Estimated by a model fitted to DFT

Pm-3n V3Sn(100) on P63/mmc LiNbO2(0001) by ML-predicted r²SCAN+rVV10 (remark: this method failed a lab check: work of separation) -> work of separation 1.15 J/m²
titanium digermanide (001) [Fddd]/copper(111) [Fm-3m] stack by ML-predicted r²SCAN+rVV10 -> work of separation 2.92 J/m²
niobium triselenide (001) [P21/m]/BaPd(010) [Cmcm] stack by ML-predicted r²SCAN+rVV10 -> work of separation 1.25 J/m²
CuZn(110) on top of Si-terminated ruthenium monosilicide (111) by ML-predicted r²SCAN+rVV10 (remark: this method has passed no lab check, and failed one on pairs that react) -> work of separation 2.63 J/m²
barium hydride (100) [Pnma]/zinc phosphide (001) [P42/nmc] stack by ML-predicted r²SCAN+rVV10 -> work of separation 1.03 J/m²
molybdenum monoboride (001) [I41/amd]/titanium monoboride (001) [Pnma] stack by ML-predicted r²SCAN+rVV10 -> work of separation 5.61 J/m²
I4/mcm Hf2Ge(101) on P63/mmc Hf(0001) by ML-predicted r²SCAN+rVV10 -> work of separation 3.43 J/m²
triiron aluminide (100) [Fm-3m]/strontium zirconate (100) [Pm-3m] stack by ML-predicted r²SCAN+rVV10 (remark: this method failed a lab check: work of separation) -> work of separation 2.27 J/m²
rhenium(0001) [P63/mmc]/MgAu(111) [Pm-3m] stack by ML-predicted r²SCAN+rVV10 -> work of separation 2.61 J/m²
Nb4N5(100) [I4/m]/bismuth selenide (0001) [R-3m] stack by ML-predicted r²SCAN+rVV10 (remark: this method failed a lab check: work of separation) -> work of separation 1.17 J/m²
lanthanum tristannide (100) [Pm-3m]/titanium disilicide (111) [Fddd] stack by ML-predicted r²SCAN+rVV10 -> work of separation 1.83 J/m²
titanium monosilicide (110) [Pnma]/zirconium carbide (100) [Fm-3m] stack by ML-predicted r²SCAN+rVV10 -> work of separation 2.3 J/m²
lanthanum phosphide (100) [Fm-3m]/BaMg2P2(10-11) [P-3m1] stack by ML-predicted r²SCAN+rVV10 -> work of separation 1.03 J/m²
I4/m Nb5Se4(100) on P63/mcm Mn5Ge3(10-10) by ML-predicted r²SCAN+rVV10 -> work of separation 1.11 J/m²
pentamolybdenum trisilicide (100) [I4/mcm]/hafnium germanate (001) [I41/a] stack by ML-predicted r²SCAN+rVV10 (remark: this method failed a lab check: work of separation) -> work of separation 1.58 J/m²
Fm-3m Ca(100) on Fm-3m Ir(111) by ML-predicted r²SCAN+rVV10 -> work of separation 3.09 J/m²
YIr2(111) [Fd-3m]/VRh3(111) [Pm-3m] stack by ML-predicted r²SCAN+rVV10 -> work of separation 4.11 J/m²
ThRh3(100) [Pm-3m]/hafnium triselenide (001) [P21/m] stack by ML-predicted r²SCAN+rVV10 (remark: this method failed a lab check: work of separation) -> work of separation 2.13 J/m²
lead selenide (100) [Fm-3m]/zinc aluminum telluride (100) [I-4] stack by ML-predicted r²SCAN+rVV10 -> work of separation 0.21 J/m²
thorium mononitride (110) [Fm-3m]/BaAg5(0001) [P6/mmm] stack by ML-predicted r²SCAN+rVV10 -> work of separation 1.8 J/m²
vanadium aluminum carbide (10-10) [P63/mmc]/cobalt distannide (101) [I4/mcm] stack by ML-predicted r²SCAN+rVV10 -> work of separation 1.76 J/m²
Cu3Au(111) [Pm-3m]/zirconium nitride (100) [Fm-3m] stack by ML-predicted r²SCAN+rVV10 -> work of separation 2.17 J/m²
potassium(110) on top of diniobium carbide (01−12) by ML-predicted r²SCAN+rVV10 (remark: this method has passed no lab check, and failed one on pairs that react) -> work of separation 0.83 J/m²
Ti9Se2(010) [Pbam]/Hf3Al3C5(0001) [P63/mmc] stack by ML-predicted r²SCAN+rVV10 -> work of separation 2.16 J/m²